Crystal	Method	Result
junction between Ge and Mg0.75Cd0.25S grown on Ge(110)	ML-HSE06 + SOC	estimated energy gap of Cd0.25Mg0.75S 3.7 eV
In0.4375Ga0.5625As/In0.75Al0.25As on InAs(001)	ML-HSE06 + SOC	estimated energy gap of In0.75Al0.25As 0.7 eV
Cd0.125Mg0.875S/In0.375Al0.375Ga0.25P on InP(001)	ML-HSE06 + SOC	estimated energy gap of In0.375Al0.375Ga0.25P 1.7 eV
AlAs0.9375Sb0.0625/In0.25Ga0.75As on GaAs(001)	ML-HSE06 + SOC	estimated energy gap of In0.25Ga0.75As 1.0 eV
junction between ZnTe0.0625S0.9375 and Ge0.96875Sn0.03125 grown on Ge(110)	ML-HSE06 + SOC	estimated energy gap of Sn0.03125Ge0.96875 0.63 eV
junction between In0.625Ga0.375As0.6875P0.3125 and InP0.625As0.375 grown on In0.625Al0.375As(001)	ML-HSE06 + SOC	estimated energy gap of InAs0.375P0.625 0.9 eV
junction between Hg0.125Mg0.875Se0.25Te0.75 and Cd0.6875Zn0.3125Te grown on CdTe(001)	ML-HSE06 + SOC	estimated energy gap of Zn0.3125Cd0.6875Te 1.3 eV
junction between GaSb0.4375As0.5625 and Ga0.5In0.5As grown on Hg0.25Cd0.75S0.4375Se0.5625(110)	ML-HSE06 + SOC	estimated energy gap of In0.5Ga0.5As 0.37 eV
junction between Al0.6875Ga0.3125As0.875P0.125 and In0.0625Al0.9375As0.5625P0.4375 grown on Si0.75Ge0.25(001)	ML-HSE06 + SOC	estimated energy gap of In0.0625Al0.9375As0.5625P0.4375 1.8 eV
junction between In0.25Al0.75As0.8125P0.1875 and AlAs grown on AlAs(001)	ML-HSE06 + SOC	estimated energy gap of AlAs 2.0 eV
junction between In0.1875Ga0.8125As0.25P0.75 and Al0.75Ga0.25As0.75P0.25 grown on GaAs(001)	ML-HSE06 + SOC	estimated energy gap of Al0.75Ga0.25As0.75P0.25 1.9 eV
junction between Al0.4375In0.5625P and In0.125Ga0.875As0.6875Sb0.3125 grown on InP(001)	ML-HSE06 + SOC	estimated energy gap of In0.125Ga0.875As0.6875Sb0.3125 0.56 eV
GaAs0.5Sb0.5/Al0.75Ga0.25As0.625Sb0.375 on GaAs0.5Sb0.5(001)	ML-HSE06 + SOC	estimated energy gap of Al0.75Ga0.25As0.625Sb0.375 1.5 eV
In0.0625Al0.125Ga0.8125As/GaSb on In0.25Al0.75As(001)	ML-HSE06 + SOC	estimated energy gap of GaSb 0.61 eV
junction between Al0.625Ga0.375As0.8125P0.1875 and GaP0.3125As0.6875 grown on AlAs0.5625P0.4375(001)	ML-HSE06 + SOC	estimated energy gap of GaAs0.6875P0.3125 1.7 eV
junction between GaAs and GaSb0.3125P0.6875 grown on GaAs(110)	ML-HSE06 + SOC	estimated energy gap of GaP0.6875Sb0.3125 1.5 eV
junction between AlSb0.8125As0.1875 and In0.3125Al0.6875As0.875P0.125 grown on GaP(001)	ML-HSE06 + SOC	estimated energy gap of In0.3125Al0.6875As0.875P0.125 1.3 eV
In0.375Ga0.625As/In0.25Ga0.75As on In0.375Ga0.625As(001)	ML-HSE06 + SOC	estimated energy gap of In0.25Ga0.75As 0.8 eV
junction between Mg0.375Cd0.125Zn0.5O and Zn0.75Cd0.25O grown on ZnO(10−10)	ML-HSE06 + SOC	estimated energy gap of Cd0.25Zn0.75O 1.9 eV
junction between In0.375Ga0.625As0.4375Sb0.5625 and Ga0.9375Al0.0625Sb grown on GaSb(001)	ML-HSE06 + SOC	estimated energy gap of Al0.0625Ga0.9375Sb 0.63 eV
AlAs0.5625P0.4375/In0.1875Al0.3125Ga0.5As on GaAs(001)	ML-HSE06 + SOC	estimated energy gap of In0.1875Al0.3125Ga0.5As 1.5 eV
junction between GaAs and In0.1875Ga0.8125As0.625Sb0.375 grown on ZnSe(001)	ML-HSE06 + SOC	estimated energy gap of In0.1875Ga0.8125As0.625Sb0.375 0.62 eV
junction between Cd0.625Zn0.375S and In0.4375Ga0.5625As0.75Sb0.25 grown on InP(001)	ML-HSE06 + SOC	estimated energy gap of In0.4375Ga0.5625As0.75Sb0.25 0.44 eV
junction between AlSb0.4375As0.5625 and AlSb0.25As0.75 grown on InP(001)	ML-HSE06 + SOC	estimated energy gap of AlAs0.75Sb0.25 1.5 eV
junction between AlSb0.375As0.625 and Al0.3125In0.6875P grown on GaSb(001)	ML-HSE06 + SOC	estimated energy gap of In0.6875Al0.3125P 1.2 eV
InP/Zn0.625Cd0.375S0.0625Se0.625Te0.3125 on GaSb(001)	ML-HSE06 + SOC	estimated energy gap of Zn0.625Cd0.375S0.0625Se0.625Te0.3125 1.3 eV
junction between In0.625Ga0.375As0.125P0.875 and InP grown on InP(001)	ML-HSE06 + SOC	estimated energy gap of InP 1.4 eV
junction between Ga0.75Al0.25N and ZnO grown on AlN(0001)	ML-HSE06 + SOC	estimated energy gap of ZnO 2.5 eV
Ge0.96875Sn0.03125/Ge on Ge(001)	ML-HSE06 + SOC	estimated energy gap of Ge 0.7 eV
junction between GaP0.8125As0.1875 and Al0.75In0.25As grown on GaP(001)	ML-HSE06 + SOC	estimated energy gap of In0.25Al0.75As 1.3 eV
junction between In0.125Al0.875As0.0625Sb0.9375 and Ga0.5Al0.5Sb grown on In0.75Al0.25As(001)	ML-HSE06 + SOC	estimated energy gap of Al0.5Ga0.5Sb 1.1 eV
junction between In0.25Al0.75P0.4375Sb0.5625 and Ga0.4375In0.5625As grown on In0.625Ga0.375As(110)	ML-HSE06 + SOC	estimated energy gap of In0.5625Ga0.4375As 0.55 eV